Formula; Symmetry; Case; Method; Result
Mg3BeS4; I-42m; at 300 K; ML-r²SCAN; monoisotopic lattice thermal conductivity 22.3 W/m-K
trigonal Cr2GaBSb2O12; P31m, no. 157; at a temperature of 300 K; ML-r²SCAN+U; monoisotopic lattice thermal conductivity 13.8 W/m-K
orthorhombic Ga2CoTeN4; Pmc21, no. 26; -; ML-r²SCAN; isotope-pure κph at room temperature, averaged over directions (BTE, r2SCAN) 23.1 W/m-K
orthorhombic MgCrO4; Cmmm, no. 65; at a temperature of 300 K; ML-r²SCAN; monoisotopic lattice thermal conductivity 12.7 W/m-K
monoclinic Ba4O3Cl2; C2/m, no. 12; at a temperature of 300 K; ML-r²SCAN; monoisotopic lattice thermal conductivity 1.94 W/m-K
rhombohedral B2O3; R-3c, no. 167; temperature: 300; ML-r²SCAN; isotope-pure κph at room temperature, averaged over directions (BTE, r2SCAN) 25.6 W/m-K
orthorhombic BaCaGe; Pnma, no. 62; at a temperature of 300 K; ML-r²SCAN; monoisotopic lattice thermal conductivity 1.54 W/m-K
monoclinic C8H7Co2O6P; Cc, no. 9; at a temperature of 300 K; ML-r²SCAN+rVV10; monoisotopic lattice thermal conductivity 1.58 W/m-K
orthorhombic Ba3Ga2GeSe7; Pmma, no. 51; at a temperature of 300 K; ML-r²SCAN; monoisotopic lattice thermal conductivity 0.65 W/m-K
orthorhombic CuCdPt2O6; Cmmm, no. 65; at a temperature of 300 K; ML-r²SCAN+U; monoisotopic lattice thermal conductivity 30.8 W/m-K
orthorhombic Cs2KRb6In3Sb6; Ibam, no. 72; at a temperature of 300 K; ML-r²SCAN; monoisotopic lattice thermal conductivity 0.34 W/m-K
TeB2; Immm; at 300 K; ML-r²SCAN; monoisotopic lattice thermal conductivity 62 W/m-K
trigonal BaSrCa4O6; P-3m1, no. 164; at a temperature of 300 K; ML-r²SCAN; monoisotopic lattice thermal conductivity 4.1 W/m-K
Cs5I4Cl; P-1; at 300 K; ML-r²SCAN+rVV10; monoisotopic lattice thermal conductivity 0.39 W/m-K
BiNbO4; P2/c; -; ML-r²SCAN+rVV10; isotope-pure κph at room temperature, averaged over directions (BTE, r2SCAN) 2.65 W/m-K
orthorhombic Ca3As2; Pnma, no. 62; at a temperature of 300 K; ML-r²SCAN+rVV10; monoisotopic lattice thermal conductivity 2.30 W/m-K
monoclinic Cd2Nb2O7; C2/m, no. 12; at a temperature of 300 K; ML-r²SCAN; monoisotopic lattice thermal conductivity 2.68 W/m-K
orthorhombic LaAl2As3; Cmc21, no. 36; at a temperature of 300 K; ML-r²SCAN; monoisotopic lattice thermal conductivity 3.5 W/m-K
rhombohedral Ba3WO6; R-3, no. 148; -; ML-r²SCAN; isotope-pure κph at room temperature, averaged over directions (BTE, r2SCAN) 2.77 W/m-K
tetragonal Ba2CeFeO6; P4/mbm, no. 127; at a temperature of 300 K; ML-r²SCAN+U; monoisotopic lattice thermal conductivity 2.73 W/m-K
trigonal CaSeO4; P3121, no. 152; -; ML-r²SCAN; isotope-pure κph at room temperature, averaged over directions (BTE, r2SCAN) 1.34 W/m-K
monoclinic RhSbS4; C2/m, no. 12; at a temperature of 300 K; ML-r²SCAN+rVV10; monoisotopic lattice thermal conductivity 28.1 W/m-K
Ni2V3O8; Cm; at 300 K; ML-r²SCAN+U; monoisotopic lattice thermal conductivity 7.9 W/m-K
orthorhombic Mg2PN3; Cmce, no. 64; at a temperature of 300 K; ML-r²SCAN; monoisotopic lattice thermal conductivity 18.0 W/m-K